Task: estimate the ML-r²SCAN+rVV10 result for amorphous Sr63W21Si16 oxide (remark: a learned potential made the glass).
Answer: Young's modulus 51.2 GPa

Task: estimate the ML-r²SCAN+rVV10 result for glassy lanthanum oxynitride (LaO0.321N0.786) (remark: a learned potential made the glass).
Answer: Young's modulus 59 GPa

Q: What does ML-r2SCAN meta-GGA give for amorphous Ti59Ga41 (remark: a learned potential made the glass; the modulus is about 15% above a fully relaxed glass's)?
A: The Young's modulus is 117 GPa.

Q: What does ML-r²SCAN+rVV10 give for amorphous Ta45Bi40Ge15 oxide (remark: a learned potential made the glass)?
A: The Young's modulus is 68 GPa.

Task: estimate the ML-r2SCAN meta-GGA result for glassy Cu0.73N0.27 (remark: a learned potential made the glass; the modulus is about 15% above a fully relaxed glass's).
Answer: Young's modulus 63 GPa

Q: What does ML-r²SCAN+rVV10 give for amorphous Zr47Sb46P7 oxide (remark: a learned potential made the glass)?
A: The Young's modulus is 91 GPa.

Q: What does ML-r²SCAN+rVV10 give for amorphous Y65La20Mo15 oxide (remark: a learned potential made the glass)?
A: The Young's modulus is 97 GPa.

Task: estimate the ML-r²SCAN+rVV10 result for glassy C0.9Mo0.07H0.03 (mass density 2.493 g cm⁻³) (remark: a learned potential made the glass).
Answer: Young's modulus 344 GPa

Q: What does ML-r²SCAN+rVV10 give for amorphous B48Si44Al6Ca2 oxide (remark: a learned potential made the glass)?
A: The Young's modulus is 42.1 GPa.

Q: What does ML-r²SCAN+rVV10 give for glassy SiCNH (atomic ratio Si:C:N:H = 24:25:10:41, mass density 2.510 g cm⁻³) (remark: a learned potential made the glass)?
A: The Young's modulus is 192 GPa.

Q: What does ML-r²SCAN+rVV10 give for glassy Se0.71In0.29 (remark: a learned potential made the glass)?
A: The Young's modulus is 26.5 GPa.

Task: estimate the ML-r²SCAN+rVV10 result for glassy Si0.54Na0.34Ba0.12O1.37 (remark: a learned potential made the glass).
Answer: Young's modulus 50.9 GPa

Task: estimate the ML-r²SCAN+rVV10 result for glassy Lu0.37Te0.32Sb0.28Ag0.03 (remark: a learned potential made the glass).
Answer: Young's modulus 45.7 GPa

Task: estimate the ML-r²SCAN+rVV10 result for glassy Te-Ga-Se (30 at.% Ga and 10 at.% Se, balance Te) (remark: a learned potential made the glass).
Answer: Young's modulus 24.7 GPa

Q: What does ML-r2SCAN meta-GGA give for a-Ni0.69W0.31 (remark: a learned potential made the glass; the modulus is about 15% above a fully relaxed glass's)?
A: The Young's modulus is 169 GPa.

Q: What does ML-r²SCAN+rVV10 give for amorphous As86Ba14 oxynitride with 30% N (remark: a learned potential made the glass)?
A: The Young's modulus is 52.6 GPa.